Estimates, from a fitted model

# ML-estimated shear modulus [gigapascals]; ML-estimated thermal conductivity [W/(m K)]
cubic EuSb20V2 (Fd-3m): 24 2.0